Estimates, from a fitted model

# ML-estimated P-wave velocity [km·s⁻¹]; ML-estimated shear modulus [GPa]; ML-estimated nanoindentation hardness [GPa]; ML-estimated modulus of elasticity [GPa]
SnMgNa2CsSb3 2.84 10.6 1.7 26.5
Ba0.92Ni4Sn9.19Sb2.81 4.14 39.9 4.5 105
MoC (P-6m2) 8.9 252 23 567
AgYS2 4.39 22.5 1.8 60
Sb0.3P0.7 4.20 25.7 3.7 62
Cu2.9Ag0.1SbSe4 3.92 21.8 1.8 57
CeMoFe 4.02 32.0 4.7 89
Hf2NC 6.3 199 24 464
Mn2.87Sn0.13O4 6.5 53 8.0 138
SeI4 1.92 5.3 0.55 13.9
Eu0.9La0.1FeAs2 4.02 39.3 3.6 96
LaO 5.4 66 5.0 167
CsSe4Tb 3.11 16.7 1.8 41.4
SnCrTe3 2.83 16.6 1.8 41.0
HgPb2O2Br2 (C2/m) 2.41 12.2 1.0 32.3
Zr1.12Ir0.9702Gd0.0098Sb0.9 4.73 70 8 179
Mg2Si0.711Ge0.079Sn0.2Sb0.01 6.7 43.9 4.8 99
KF0.97H0.03 4.64 16.3 0.30 41.7
SiCr2Rh (P6_3/mmc) 6.2 95 9 246
MgCl1.95I0.05 4.18 13.1 1.0 32.8
CeZn0.792Mn0.008Sb2 3.76 32.6 3.1 83
Cr0.1Mn0.9P 6.8 102 9 243
RhZrGe 5.7 87 7.2 226
B5Sc3 10.6 169 19 397
Ti2Mn4V3 6.0 72 7.0 186
Mg3Rb2GeAs4 3.85 19.5 3.3 48.0
VN2 10.1 187 20 453
IF3 2.44 8.9 1.7 22.8
Ce2SiO5 5.8 55 8 148
Ca1.5Sr0.5ZnSb2 3.98 24.0 3.0 59
Na0.99Ca0.01Al0.968Sr0.032Si2O6 8.7 85 13 205
YLi3As2 5.3 46.2 4.2 104